{"compound": "Ca[B(OH)4]Cl(001) slab", "space_group": "P4/n", "system": "from the bulk band edges", "method": "ML-hybrid DFT (HSE06)", "ionization energy [eV]": 8.4}
{"compound": "MgSn3Ru4 intermetallic", "space_group": "Pm-3m", "system": "neutral Ru vacancy, Ru-rich growth conditions", "method": "ML-DFT (r2SCAN)", "E_form [eV]": 0.1}
{"compound": "SrBiFeSnO6", "space_group": "Pc", "method": "ML-HSE06, on the structure from r2SCAN+U", "high-frequency dielectric constant ε_∞": 5.0}
{"compound": "Er3Ga7Ag2Au2", "space_group": "R3m", "system": "(10-14) surface", "method": "an ML model of the study of adsorption in HSE06 (starting from r2SCAN's structures)", "CO adsorption energy (HSE06) [eV]": -0.9}
{"compound": "a-Be0.5La0.5O1.07N0.12/3C-SiC heterojunction", "method": "ML-r2SCAN with hybrid band edges", "remark": "a learned potential made the glass; this method failed a lab check", "ΔE_c (barrier for electrons) [eV]": 2.6}
{"compound": "BiNb4Cl11", "space_group": "Pmma", "method": "ML-r2SCAN+rVV10", "electron band mass [m_e]": 4}
{"compound": "Ca2LaAgSe4 (calcium lanthanum silver selenide)", "space_group": "P2/m", "method": "ML-r2SCAN+rVV10", "K_0 [GPa]": 55}
{"compound": "Rb4Ca3F10 (rubidium calcium fluoride)", "space_group": "I4/mmm", "method": "ML-DFT (r2SCAN)", "electron band mass [m_e]": 0.6}
{"compound": "a-Si0.61Al0.39O1.67N0.09", "method": "ML-r2SCAN+rVV10", "remark": "a learned potential made the glass", "tensile modulus [GPa]": 92}
{"compound": "Cu4TiSn2 intermetallic", "space_group": "R-3m", "method": "ML-DFT (r2SCAN)", "Drude plasma frequency [eV]": 3.3}
{"compound": "CdSe(0001)/Zr5Ge3 interface", "method": "ML-DFT (r2SCAN)", "interface energy [J/m2]": -0.5}
{"compound": "Ce2Eu2FeSbO8", "space_group": "C2", "method": "ML-DFT (r2SCAN)", "shear modulus of elasticity [GPa]": 54}